Surrogate-model predictions

We ran ML-estimated HSE06 on the Zn_In-N_i complex in bixbyite In2O3 and found that its binding energy (positive if they attract) (between neutral defects) is 2.3 eV.

We ran surrogate HSE06 on the Co_i defect and the Sc-on-C substitution side by side in 3C-SiC and found that its binding energy for Sc_C(+1) + Co_i(+2) → Sc_C–Co_i(+3) is 0.35 eV.

When the first-neighbour pair formed by a single N interstitial and In on the Ga sublattice in β-Ga2O3 is calculated with ML-HSE06, the binding energy (positive if they attract) (Fermi level at the conduction band's bottom) is 0.08 eV.

When an interstitial Na atom immediately neighbouring Cd occupying one Sn site in alpha-SnO (P4/nmm) is calculated with ML-estimated HSE06, the neutral binding energy is 0.41 eV.

When Pd on the Si site beside Pd replacing a Si atom in Si-I is calculated with estimated HSE06, the charge-conserving binding energy for Pd_Si(0) + Pd_Si(0) → Pd_Si–Pd_Si(0) is 1.27 eV.

We ran surrogate HSE06 on C on B's site next to interstitial Cl in c-BAs and found that its pair binding energy (C_B(0) + Cl_i(-1) → C_B–Cl_i(-1)) is 0.89 eV.

We ran ML-estimated HSE06 on the In_Ga substitutional defect and the Mo-on-Ga substitution side by side in wurtzite GaN and found that its binding energy (positive if they attract) (In_Ga(0) + Mo_Ga(+1) → In_Ga–Mo_Ga(+1)) is 0.07 eV.

We ran surrogate HSE06 on the nearest-neighbour configuration of the S_Mo substitutional defect and substitutional Si on the Mo site in bulk 2H-MoS2 and found that its charge-conserving binding energy for S_Mo(0) + Si_Mo(-2) → S_Mo–Si_Mo(-2) is 0.35 eV.

We ran ML-estimated HSE06 on one Mn atom in an interstitial position paired with substitutional N on the C site at nearest-neighbour distance in C (Fd-3m) and found that its binding energy (positive if they attract) (N_C(0) + Mn_i(+1) → N_C–Mn_i(+1)) is 2.96 eV.

When the Cd_Al-H_i pair in wurtzite AlN is calculated with ML-estimated HSE06, the binding energy for E_F pinned at mid-gap is 1.21 eV.

We ran ML-HSE06 on a nearest-neighbor pair of zinc at a gallium site and aluminum replacing a gallium atom in zinc-blende GaAs and found that its neutral-state association energy is 0 eV.

We ran ML-HSE06 on Cu at an interstitial site adjacent to a single O interstitial in α-quartz SiO2 (P3221) and found that its binding energy (positive if they attract) (Cu_i(+1) + O_i(0) → Cu_i–O_i(+1)) is 1.15 eV.